K2NaZnB5O10 (space group C2/c), (100) surface plane, from the bulk band edges
functional: ML-HSE06
ionization energy: 6.71 eV

Sr2Ce2(B2O5)(BO3)2 (space group P-1), (01-1) surface, from the bulk band edges
functional: ML-r2SCAN
ionization energy: 3.50 eV

Al3F11 (space group C2/m), (20-1) surface, from the bulk band edges
functional: ML-HSE06
ionization energy: 12.06 eV

Zn4PSeSBr (space group I-4), (001) surface plane, from the bulk band edges
functional: ML-r2SCAN+rVV10
ionization energy: 5.95 eV

CdBeSe2 (space group Cm), (010) surface, from the bulk band edges
functional: ML-HSE06
ionization energy: 6.13 eV

NaLuSe2 (space group R-3m), (10-11) surface plane, from the bulk band edges
functional: ML-r2SCAN
ionization energy: 5.12 eV

ordered Cd0.5Zn0.5S (space group P3m1), (11-20) surface plane, from the bulk band edges
functional: ML-HSE06
ionization energy: 6.52 eV

Mn2W2O9 (space group C2/c), (100) surface plane, from the bulk band edges
functional: ML-r2SCAN
ionization energy: 6.84 eV